Estimates, from a fitted model

For each compound: ML-estimated thermal conductivity κ [W/(m K)]; ML-estimated heat of formation [eV/atom]; ML-estimated Young's modulus E [gigapascals]; ML-estimated Debye temperature [kelvin]
Cs₄SiS₄: 0.52 -1.42 18 140
CaSr3S13B6: 1.78 -1.21 49 304
Bi2YbZn2: 1.92 -0.41 50 164
Hf2P7Ru12: 8.3 -0.71 280 393
La₀.₉Y₀.₁F₃: 2.72 -4.43 110 355
Mg₂Ge₀.₉Si₀.₁: 4.26 -0.35 100 489
BeAl₁.₉₉Cr₀.₀₁O₄: 31.2 -3.43 400 1050
Ba₃Se₂O: 1.93 -2.50 57 190
NbAgS₃: 1.14 -0.77 90 281
Sm₂S₂O: 2.21 -2.95 110 297
cubic SrKF₃ (#221): 3.04 -3.68 57 336
K₂V₃As₃: 5.4 -0.55 62 245
EuOSbS₂: 1.61 -1.70 72 246
Sr₃Ga₂Br₂O₅: 2.22 -2.69 90 323
Rb₀.₈Cs₀.₂HS: 0.97 -0.89 18 164
Mn2GaRhSe5: 1.75 -0.68 60 220
HfTe0.75S4.25: 1.73 -0.91 42 200
cubic Cd₀.₈₇Be₀.₁₃O (#216): 5.01 -1.49 90 301
YPtAs: 8.9 -1.26 130 264
Mg0.96Zn0.04O: 20.3 -3.08 300 906
CsGdW₂O₈: 2.52 -2.69 90 282
NaBeP: 14.6 -0.57 90 517
YAgSe2: 1.00 -1.39 62 215
GeC: 536 0.12 370 741